# ML estimates for known or invented materials (not calculations)

We ran ML-r2SCAN+rVV10 with HSE06 band edges on Pnma ThSe2(100) on an I4/mmm Ba2ZnN2(001) substrate, coincidence cell 2 and found that its valence-band edge of ThSe2 above that of Ba2ZnN2 is -1.08 eV.

When I-42d AgGaS2(101) on a Cc BiScO3(010) substrate is calculated with ML-r2SCAN+rVV10 with HSE06 band edges, the valence-band edge of AgGaS2 above that of BiScO3 is 1.47 eV.

When Fm-3m KH(100) on a R-3m NaRhO2(10-14) substrate is calculated with ML-r2SCAN+rVV10 with HSE06 band edges, the valence-band edge of KH above that of NaRhO2 is -1.55 eV.

When R-3m B6P(0001) on a Pm-3m BaSnO3(100) substrate is calculated with ML-r2SCAN+rVV10 with HSE06 band edges, the valence-band edge of B6P above that of BaSnO3 is 1.62 eV.

We ran ML-r2SCAN+rVV10 with HSE06 band edges on R-3c InF3(01-12) on a P63mc CdSe(10-10) substrate and found that its valence-band edge of InF3 above that of CdSe is -4.36 eV.

When P63/mmc LiO(10-12) on a P63mc CdSe(0001)A substrate is calculated with ML-r2SCAN+rVV10 with HSE06 band edges, the valence-band edge of LiO above that of CdSe is -0.85 eV.

We ran ML-r2SCAN+rVV10 with HSE06 band edges on Fm-3m K2SiF6(110) on a P-3m1 SrMg2Bi2(0001) substrate and found that its valence-band edge of K2SiF6 above that of SrMg2Bi2 is -7.25 eV.

We ran ML-r2SCAN+rVV10 with HSE06 band edges on Pnma CsPbBr3(010) on P4/nmm LaSF(001) and found that its valence-band edge of CsPbBr3 above that of LaSF is 1.11 eV.

When P4/nmm BiOI(001) on a R-3c Al2O3(01-12) substrate is calculated with ML-r2SCAN+rVV10 with HSE06 band edges, the valence-band edge of BiOI above that of Al2O3 is 0.97 eV.

We ran ML-r2SCAN+rVV10 with HSE06 band edges on C2/m BaBiO3(111) on a Fm-3m K2S(110) substrate and found that its valence-band edge of BaBiO3 above that of K2S is 0.70 eV.

We ran ML-r2SCAN+rVV10 with HSE06 band edges on I-42d CuBSe2(101) on a F-43m TmNiSb(110) substrate (remark: 4f levels left out) and found that its valence-band edge of CuBSe2 above that of TmNiSb is -0.71 eV.

When Fm-3m NaF(100) on I-42d SiO2(001) is calculated with ML-r2SCAN+rVV10 with HSE06 band edges, the valence-band edge of NaF above that of SiO2 is 0.66 eV.

When Fd-3m Gd2Ti2O7(100) on a Fm-3m CaO(100) substrate is calculated with ML-r2SCAN+rVV10 with HSE06 band edges (remark: 4f levels left out), the valence-band edge of Gd2Ti2O7 above that of CaO is -0.69 eV.

When P63/mmc Li3P(10-10) on P63mc CdSe(10-10) is calculated with ML-r2SCAN+rVV10 with HSE06 band edges, the valence-band edge of Li3P above that of CdSe is 0.96 eV.

We ran ML-r2SCAN+rVV10 with HSE06 band edges on Ibam Ba2ZnSb2(011) on a R-3c Al2O3(0001) substrate and found that its valence-band edge of Ba2ZnSb2 above that of Al2O3 is 4.41 eV.

When I-42m Zr3GeO8(001) on a P-4m2 AlGaAs2(100) [zincblende (110)] substrate, coincidence cell 3 is calculated with ML-r2SCAN+rVV10 with HSE06 band edges, the valence-band edge of Zr3GeO8 above that of AlGaAs2 is -3.77 eV.

When F-43m HoNiSb(110) on a C2/c LiTa3O8(110) substrate is calculated with ML-r2SCAN+rVV10 with HSE06 band edges (remark: 4f levels left out), the valence-band edge of HoNiSb above that of LiTa3O8 is 4.42 eV.

When F-43m BAs(100) on a Fm-3m ZrO2(111) substrate is calculated with ML-r2SCAN+rVV10 with HSE06 band edges, the valence-band edge of BAs above that of ZrO2 is 4.00 eV.

When I-42d AgAlSe2(101) on R-3c Al2O3(01-12) is calculated with ML-r2SCAN+rVV10 with HSE06 band edges, the valence-band edge of AgAlSe2 above that of Al2O3 is 3.29 eV.

We ran ML-r2SCAN+rVV10 with HSE06 band edges on F-43m GaSb(111)A on a Fd-3m Ge(110) substrate and found that its valence-band edge of GaSb above that of Ge is -0.16 eV.

We ran ML-r2SCAN+rVV10 with HSE06 band edges on F-43m BP(111)B on P63/mmc MoS2(0001) and found that its valence-band edge of BP above that of MoS2 is -0.04 eV.

When Pbcn AlTaO4(010) on a P-3m1 SrMg2Bi2(0001) substrate is calculated with ML-r2SCAN+rVV10 with HSE06 band edges, the valence-band edge of AlTaO4 above that of SrMg2Bi2 is -4.70 eV.

When R-3m Ba2NF(0001) on a P3221 SiO2(01-11) substrate is calculated with ML-r2SCAN+rVV10 with HSE06 band edges, the valence-band edge of Ba2NF above that of SiO2 is 5.54 eV.

When Pnma PrScO3(100) on a R-3 MgTiO3(01-12) substrate is calculated with ML-r2SCAN+rVV10 with HSE06 band edges (remark: 4f levels left out), the valence-band edge of PrScO3 above that of MgTiO3 is 0.27 eV.